In place of calculations or measurements, all entries below give a machine-learned model's estimate of what the named method would yield. Some random noise has been added.

The estimated r2SCAN+rVV10 value of the relaxed separation work for Au(111) in contact with Y2SiO5(-111) (X2 oxyorthosilicate structure) across an interface containing 4.0 atoms/nm² of O (remark: this method failed a lab check: a work of adhesion's change between two substrates) is about 1.3 J/m².
In estimated r2SCAN, the relaxed work of separation (cost per unit area of detaching the film, with the impurity on the more favourable face) associated with a film of Zn(0001) on molybdenum disilicide-type MoSi2(110) with Cr at 0.31 monolayer coverage at the interface (remark: not checked against measurements) is 2.5 J/m².
The entry for La(111)/MnP-type PdSi(011) with an amount of Mg equivalent to 0.40 ML between film and substrate (remark: not checked against measurements) records the estimated r2SCAN relaxed work of separation (cost per unit area of detaching the film, with the impurity on the more favourable face) as about 2.5 J/m2.
In the case of an overlayer of NiAl(110) on ζ-Fe2N-type Mo2C(111) with an amount of C equivalent to 1/3 ML at the buried interface (remark: this method has passed no lab check, and failed one on pairs that react), the relaxed work of separation from estimated r2SCAN+rVV10 is 2.7 J/m².
In the case of a layer of Ru(0001) on a substrate of MoO2(100) (tugarinovite structure) with 3.7e14 C atoms per square centimetre sandwiched between them (remark: this method has passed no lab check, and failed one on pairs that react), the relaxed interfacial work of separation from estimated r2SCAN+rVV10 is 1.7 J/m2.
According to estimated r2SCAN+rVV10, the interfacial work of separation for an interface holding B impurities at 7.2e14 cm⁻² between Rh(001) and MgGa2O4(001) (spinel structure) (remark: this method failed a lab check: a work of adhesion's change between two substrates) equals 1.72 J/m².
For Ta(110)/In2O3(110) (bixbyite structure) with S at 2/3 monolayer coverage between film and substrate (remark: this method failed a lab check: a work of adhesion's change between two substrates), the impurity-modified work of separation expected from estimated r2SCAN+rVV10 is 1.3 J/m2.
Entry for Ag(001) deposited over 7.0e14 Mg atoms per square centimetre on wurtzite-type ZnO(10-10) (remark: this method failed a lab check: a work of adhesion's change between two substrates): estimated r2SCAN+rVV10 interfacial work of separation = 2.3 J/m2.
